Estimates, from a fitted model

Columns: ML-estimated bulk modulus B [gigapascals]; ML-estimated T_m [kelvin]; ML-estimated modulus of rigidity [gigapascals]
ZrNbCO [P6_3/mmc] is 240 2631 127
NdSi2Br2 is 30 1085 18.0
Zn1.03Pd0.001O0.969 is 140 2234 44.8
EuGdO3 is 140 2418 65
Ru0.56Rh0.44S1.92 is 170 1530 90
Sr0.99V0.01Cl2 is 35 1143 15.0
Cr4SiGe2O10 is 130 1643 70
Sr2Mo3IrO10 is 80 1484 41.4
GdCo2As4H3O15 is 80 1119 36.5
Sc2W3O9 is 190 1978 80
Sr11CuW4O24 is 110 2051 55
Cs3BiTe3 is 11 944 6.1
CeHfZrGa is 74 1528 32.5
NaMn(CO3)F is 71 1136 31.3
Cs2ZnO2 is 36 1000 13.0
Fe2Pt is 170 1675 62
AgCr2Sn is 90 1261 34.5
F2 is 4.0 78.0 3.52
Sr2CBrN2 is 46 1311 17.8
Ho2Si4P6C is 75 1560 51
Na3AlTlF7 is 43 887 22.9
Cs4CaSeO6 is 37 1160 15.8
Ca0.25Ni0.75B2 is 190 1871 125
Mg6N is 52 1004 29.0
SrNiBr [Pnma] is 30 1070 15.7
Be0.98Cu0.02In2O4 is 180 2052 72
P4H4NClO6 is 18 461 10.9
MoS2Cl12 [Fdd2] is 10 355 5.3
HfSb is 100 1971 55
Tm0.34Zr0.66F3.4 is 59 1283 37.2
Ba2O [R-3m] is 17 1222 6.2